Surrogate-model predictions

Ce (001) on a NiSi2 (110) substrate; ML-predicted r2SCAN+rVV10 (remark: this method has passed no lab check, and failed one on pairs that react); separation work 3.32 J/m²
Na (110) on Ru (0001); ML-predicted r2SCAN+rVV10; ideal work of separation (W_sep) 1.55 J/m²
Mo2C (010) on SrSn2As2 (0001); ML-predicted r2SCAN+rVV10; ideal work of separation (W_sep) 1.79 J/m²
Pt2Si (100) on Cu2CdSiS4 (110); ML-predicted r2SCAN+rVV10 (remark: this method failed a lab check: work of separation); ideal work of separation (W_sep) 0.93 J/m²
Pd2B (101) on ferroelectric orthorhombic ZrO2 (210); ML-predicted r2SCAN+rVV10 (remark: this method failed a lab check: work of separation); ideal work of separation (W_sep) 1.77 J/m²
TaP (001) on Ho (10-10); ML-predicted r2SCAN+rVV10; ideal work of separation (W_sep) 3.87 J/m²
orthorhombic CsPbBr3 (010) on AlAs (100); ML-predicted r2SCAN+rVV10; ideal work of separation (W_sep) 0.91 J/m²
NbB2 (11-20) on triclinic HfZrO4 (001) [baddeleyite (001)]; ML-predicted r2SCAN+rVV10 (remark: this method failed a lab check: work of separation); ideal work of separation (W_sep) 1.81 J/m²
NaI (110) on Li2ZrF6 (10-10); ML-predicted r2SCAN+rVV10; ideal work of separation (W_sep) 0.23 J/m²
P-3m1 Sb2Te(0001) on Fm-3m Al(110); ML-predicted r2SCAN+rVV10; ideal work of separation (W_sep) 0.7 J/m²
P42/mnm RuO2(101) on Cmcm VB(010); ML-predicted r2SCAN+rVV10; ideal work of separation (W_sep) 4.59 J/m²
ZrN (100) on K2HgO2 (001); ML-predicted r2SCAN+rVV10 (remark: this method failed a lab check: work of separation); ideal work of separation (W_sep) 1.29 J/m²
HfGe2 (001) on MgF2 (100); ML-predicted r2SCAN+rVV10 (remark: this method failed a lab check: work of separation); ideal work of separation (W_sep) 0.5 J/m²
Ba3SiO5 (112) on Ba2OTe (001); ML-predicted r2SCAN+rVV10; ideal work of separation (W_sep) 0.35 J/m²
BaMg2Sb2 (10-11) on CaO (100); ML-predicted r2SCAN+rVV10; ideal work of separation (W_sep) 0.55 J/m²
PtTe (0001) on InSe (0001) (P63/mmc); ML-predicted r2SCAN+rVV10 (remark: this method failed a lab check: work of separation); ideal work of separation (W_sep) 0.37 J/m²